amorphous Sb25As15Ge9Se51 by ML-HSE06 (remark: a learned potential made the glass) → predicted gap without tail states 1.89 eV
MnRh2S4 [Fd-3m] by ML-r2SCAN → mean lattice thermal conductivity with one isotope of each element at 300 K by the Boltzmann equation in r2SCAN 25.1 W/(m K)
SrCd2P2 [P-3m1] by ML-r2SCAN (remark: without LO-TO splitting) → highest zone-center phonon 250 cm-1
Mn4H17P9O23 [P1] by ML-r2SCAN+U → shear modulus 10.7 GPa
junction between YInO3 and LaAl0.25Sc0.75O3, pseudomorphic on SrTiO3(001) by an ML model of a dielectric-dependent hybrid + SOC (remark: this method failed a lab check) → hole barrier from the first layer into the second 0.19 eV
BeZrO3 [Imma] by ML-r2SCAN → static dielectric constant 23.7
a-Si–B–Y–O (26.1 at.% Si, 4.5 at.% B, 4.2 at.% Y and 65.2 at.% O) by ML-r2SCAN (remark: a learned potential made the glass) → static dielectric constant 5.01
Cu2Sn3O8 [Pa-3], (210) slab by ML-r2SCAN → ionization potential 6.09 eV
cubic InSb(111)A covered by orthorhombic SrBi2Ta2O9(100) by ML-r2SCAN+rVV10 (remark: this method failed a lab check) → work of separation 1.00 J/m²
Rb2PO4 [P21/c] by ML-r2SCAN → electron effective mass 11.3 m_e
HfZn2/BP(001) contact by ML-r2SCAN → interface energy 0.93 J/m²
junction between AgNbO3 and Y0.5Bi0.5Al0.25Lu0.75O3, pseudomorphic on SrTiO3(001) by an ML model of a dielectric-dependent hybrid + SOC (remark: this method failed a lab check) → hole barrier from the first layer into the second -0.35 eV
RbAl3SnBiSb3 [C2/c] by ML-r2SCAN → shear modulus 20.3 GPa
junction between AlGaAs (37.5% Al) and GaAsSb (43.75% Sb), pseudomorphic on GaAs(001) by ML-HSE06 + SOC (remark: this method failed a lab check) → electron barrier from the first layer into the second -0.14 eV
Ir3Al deposited on HfSiO4 by ML-r2SCAN (remark: a learned potential made the glass) → unrelaxed work of separation 1.42 J/m²
NbTe [P-6m2] by ML-r2SCAN → shear modulus 69 GPa
PbSnTe2 [R-3m], interstitial Na by an ML model of the study of a defect (r2SCAN+rVV10, against HSE06's band edges) (remark: further charges may be stable) → defect's formation energy in mid-gap, under the growth that favours it 1.11 eV
La0.7Si0.3O1.65/SiGe3 interface by ML-r2SCAN with hybrid band edges (remark: a learned potential made the glass; this method failed a lab check) → electron barrier 2.95 eV
Ca2FeGaO5 [Ima2] by ML-HSE06, on the structure from r2SCAN+U → electronic permittivity 3.89
Ir [P63/mmc], dilute Ga solute by ML-r2SCAN → heat of solution from its element -0.45 eV
ZrInBiSb [C2/m], (311) slab by ML-r2SCAN+rVV10 → surface energy 0.82 J/m2
K3(CO3)F [R-3c], (10-14) slab by ML-r2SCAN → ionization potential 3.60 eV
Ag3Si4S8 [Cm], neutral Si-site vacancy, Si-rich by ML-r2SCAN → formation energy 1.15 eV
cubic AlP(110)/cubic TiNiSn(110) by ML-r2SCAN+rVV10 with HSE06 band edges → valence offset (film less substrate) -1.09 eV
TaAl3/Cd2SeTe(001) contact by ML-r2SCAN with HSE06 band edges (remark: this method failed a lab check) → electron barrier -0.14 eV
H33C31N5O10 [P-1] by ML-r2SCAN+rVV10 → predicted band gap 2.06 eV
NiAl(110) on top of MgTiO3(10−14) by ML-r2SCAN+rVV10 with HSE06 band edges → electron barrier 1.00 eV
aluminum silicon oxynitride glass (Si/(Al+Si) = 0.5, N/(N+O) = 0.3) by ML-r2SCAN with HSE06's shift (remark: a learned potential made the glass; this method failed a lab check) → predicted Tauc gap 5.37 eV
HfH2Te [R3m] by ML-HSE06 → predicted band gap 0.69 eV
Mo3Te4S2 [P3m1] by ML-r2SCAN+rVV10 (remark: without LO-TO splitting) → highest zone-center phonon 415 cm-1
Si2SeS2 [P2_1/c], (112) slab by ML-r2SCAN → ionization potential 6.07 eV
Mg2TiSn2Se8 [P2_12_12_1], (100) slab by ML-r2SCAN → ionization potential 6.06 eV